GaZr2SiN5 [R3] | ML-DFT-r2SCAN | estimated band gap 1.79 eV
Zr3Mo7Pd4Au intermetallic [Cmm2] | ML-DFT-r2SCAN | estimated band gap 0.00 eV
TiCuGe (titanium copper germanide) [F-43m], (111) face | ML-DFT-r2SCAN | surface energy 1.24 J/m2
Sr7Co2Ag3Pd5 intermetallic [C2] | ML-DFT-r2SCAN | plasma frequency 1.96 eV
a-Ge21Si32Se47 (at.%) | ML-DFT-r2SCAN (remark: a learned potential made the glass) | static dielectric constant 10.8
AcTe2Se bilayer | ML-r2SCAN+rVV10 (remark: this method failed a lab check) | work of separation 0.361 J/m²
Co2CdGeSe2S2 [Fmm2], Cd vacancy | ML-r2SCAN with HSE06 band edges (remark: further charges may be stable) | transition level above valence band (0/-1) 0.20 eV
a-(BaO)0.629(SiO2)0.268(MgO)0.072(Y2O3)0.031 | an ML model of a learned potential | density 4.58 g/cm³
SrNiP2O7 [P21/c], neutral O vacancy, in the oxygen-rich limit | ML-r2SCAN+U | defect formation energy 4.62 eV
amorphous SiO2/HfO2 with an oxide layer of 75% Mg and 25% P | ML-DFT-r2SCAN (remark: a learned potential made the glass; this method failed a lab check; the HfO2 is largely crystalline) | threshold shift -0.314 V
Hf8O3N [P2/m] | ML-DFT-r2SCAN | bulk modulus 190 GPa
Au in Al at 450 K | ML-DFT-r2SCAN | free energy of segregation to grain boundaries -0.46 eV